| Formula | Theory | Rigid work of separation [J m⁻²] |
|---|---|---|
| MoSi$_2$(110) contact to monolayer α-In$_2$Se$_3$ (tetrahedral In down) | ML-r²SCAN+rVV10 | 1.41 |
| NbS$_2$ contact to monolayer SnS | ML-r²SCAN+rVV10 | 0.49 |
| Sn(101) contact to monolayer SnS$_2$ | ML-r²SCAN+rVV10 | 0.53 |
| Pd(100) contact to monolayer PtTe$_2$ | ML-r²SCAN+rVV10 | 2.06 |
| monolayer SnS2 on Ru(0001) | ML-r²SCAN+rVV10 | 6.29 |
| monolayer PbI2 on Sn(101) | ML-r²SCAN+rVV10 | 0.22 |
| Mg(10$\bar{1}$0) contact to monolayer SnO | ML-r²SCAN+rVV10 | 0.37 |
| Au(110) contact to monolayer MoSSe (S side down) | ML-r²SCAN+rVV10 | 0.83 |